Ca4IrO6 [R-3c], (11-20) surface; ML-RPBE; hydrogen adsorption energy calculated with the RPBE functional -0.8 eV
VNi3 on CdS(10-10); ML-r²SCAN; interface energy 0.9 J/m^2
Mg15Ge [P-6m2]; ML-r²SCAN; Drude plasma energy ħΩ_p 5.2 eV
NbPtAl [P63/mmc]; ML-r²SCAN; estimated electronic band gap 0.0 eV
La16TiRh15P32 [P4mm]; ML-r²SCAN+rVV10; bulk modulus B0 117 GPa
I-42d AgAlS2 (101) covered by P4/mmm MnIr (112); ML-r²SCAN+rVV10 (remark: this method failed a lab check); work of separation (WoS) 2.1 J/m^2
a-S58Te25Ge15As2; ML-r²SCAN (remark: a learned potential made the glass); εs 11
a-HfO2–PtSc interface; ML-r²SCAN (remark: a learned potential made the glass; this method failed a lab check); eWF 3.5 eV
BiScO3/Ba0.5Sr0.5TiO3 on KNb0.25Sb0.75O3(001); an ML model of a dielectric-dependent hybrid + spin-orbit coupling (remark: this method failed a lab check); conduction band step from the first layer to the second layer -0.9 eV
GaSb/InGaSb (In content 6.25%) on a (001) InP substrate; ML-HSE06 + spin-orbit coupling (remark: this method failed a lab check); valence band step from the second layer to the first layer 0.0 eV
Sr2Cr6GeN5 [R-3m]; ML-PBEsol + spin-orbit coupling; bulk resistivity at room temperature 107 μΩ-cm
Ca5NpN5 [C2/m], (010) surface; ML-r²SCAN+rVV10; ionisation energy 2.6 eV